# Surrogate-model predictions for possibly hypothetical materials

ML-r²SCAN+rVV10 run on tetragonal Rb2GeBr2Cl4 in I4/mmm finished: electron mass (in the ab plane) = 0.5 m_e
ML-r²SCAN+rVV10 run on rhombohedral tribarium diantimonide in R-3c finished: electron mass (in the ab plane) = 0.4 m_e
ML-r²SCAN+rVV10 run on tetragonal K2CaYbSb2 in P-4m2 finished: electron mass (in the ab plane) = 0.6 m_e
ML-DFT-r2SCAN run on Y5LiS8 in I-4 finished: electron mass (in the ab plane) = 0.9 m_e